Approximate values from a learned model (not first-principles results):

Calculations on an AgTaxNb1−xO3 (x = 0.25)/LaAlxSc1−xO3 (x = 0.25) heterostructure grown on KNbO3(001) with an ML model of a dielectric-dependent hybrid + spin-orbit coupling (remark: this method failed a lab check) yield a hole barrier from AgTa0.25Nb0.75O3 into LaAl0.25Sc0.75O3 of 0.74 eV.
With an ML model of a dielectric-dependent hybrid + spin-orbit coupling, we obtain for a PbZrO3/KNbO3 heterostructure grown on K0.5Ag0.5TaO3(001) (remark: this method failed a lab check) a hole barrier from PbZrO3 into KNbO3 of 0.83 eV.
Calculations on a KTaO3/BiInO3 heterostructure grown on GdScO3(001) with an ML model of a dielectric-dependent hybrid + spin-orbit coupling (remark: this method failed a lab check) yield a hole barrier from KTaO3 into BiInO3 of -0.89 eV.
With an ML model of a dielectric-dependent hybrid + spin-orbit coupling, we obtain for PbTiO3/La0.5Bi0.5Sc0.5In0.5O3 on KTaO3(001) (remark: this method failed a lab check) a hole barrier from PbTiO3 into La0.5Bi0.5Sc0.5In0.5O3 of 0.24 eV.
With an ML model of a dielectric-dependent hybrid + spin-orbit coupling, we obtain for a KxAg1−xTaO3 (x = 0.5)/LaxBi1−xGaO3 (x = 0.5) heterostructure grown on BaTiO3(001) (remark: this method failed a lab check) a hole barrier from K0.5Ag0.5TaO3 into La0.5Bi0.5GaO3 of -0.45 eV.
Calculations on a BaSnO3/Sr0.5Ca0.5Zr0.25Sn0.75O3 heterostructure grown on KTa0.25Sb0.75O3(001) with an ML model of a dielectric-dependent hybrid + spin-orbit coupling (remark: this method failed a lab check) yield a hole barrier from BaSnO3 into Sr0.5Ca0.5Zr0.25Sn0.75O3 of 0.07 eV.
With an ML model of a dielectric-dependent hybrid + spin-orbit coupling, we obtain for a LaAlxIn1−xO3 (x = 0.5)/SrxPb1−xTiO3 (x = 0.5) heterostructure grown on GdScO3(001) (remark: this method failed a lab check) a hole barrier from LaAl0.5In0.5O3 into Sr0.5Pb0.5TiO3 of -1.06 eV.
With an ML model of a dielectric-dependent hybrid + spin-orbit coupling, we obtain for a PbHfO3/BaSnxGe1−xO3 (x = 0.5) heterostructure grown on SrTiO3(001) (remark: this method failed a lab check) a hole barrier from PbHfO3 into BaSn0.5Ge0.5O3 of 1.09 eV.
Calculations on a β-(AlxGa1−x)2O3 (x = 0.375)/β-Al0.5In0.25Ga1.25O3 heterostructure grown on β-AlGaO3(010) with an ML model of a dielectric-dependent hybrid + spin-orbit coupling (remark: this method failed a lab check) yield a hole barrier from β-Al0.75Ga1.25O3 into β-Al0.5In0.25Ga1.25O3 of -0.13 eV.
Calculations on LaScO3/PbTiO3 on CaZrO3(001) with an ML model of a dielectric-dependent hybrid + spin-orbit coupling (remark: this method failed a lab check) yield a hole barrier from LaScO3 into PbTiO3 of -1.13 eV.
Calculations on β-Al0.75In0.25GaO3/β-Al0.5Ga1.5O3 on β-Al0.5In0.5GaO3(−201) with an ML model of a dielectric-dependent hybrid + spin-orbit coupling (remark: this method failed a lab check) yield a hole barrier from β-Al0.75In0.25GaO3 into β-Al0.5Ga1.5O3 of 0.01 eV.
Calculations on a LaScO3/AgNbO3 heterostructure grown on KTaO3(001) with an ML model of a dielectric-dependent hybrid + spin-orbit coupling (remark: this method failed a lab check) yield a hole barrier from LaScO3 into AgNbO3 of -0.83 eV.